Formula & Theory & Remark & Interface separation energy [J/m²] \\
\hline
TaSi$_2$(10$\bar{1}$1) (C40 structure)/Cr(110) interface & ML-r2SCAN+rVV10 & this method failed a lab check & 3.93 \\
Pt(001) on N-ended TaN(11−21) (ε-TaN structure) & ML-r2SCAN+rVV10 & this method failed a lab check & 3.60 \\
Li$_3$PO$_4$(010) (lithiophosphate structure)/Ag(001) interface & ML-r2SCAN+rVV10 & this method failed a lab check & 0.50 \\
ZrN(110) (rock salt structure)/V(110) interface & ML-r2SCAN+rVV10 & this method failed a lab check & 4.34 \\
MgTiO$_3$(0001) (ilmenite structure)/Li(110) interface & ML-r2SCAN+rVV10 & this method failed a lab check & 1.70 \\
Al3Sc(111) on SrVO3(110) (cubic perovskite structure) & ML-r2SCAN+rVV10 & this method failed a lab check & 1.60 \\
PdCoO$_2$(01$\bar{1}$2) (delafossite structure)/Cu(111) interface & ML-r2SCAN+rVV10 & this method failed a lab check & 2.11 \\
LaPO$_4$(010) (monazite structure)/Ca(001) interface & ML-r2SCAN+rVV10 & this method failed a lab check & 0.71 \\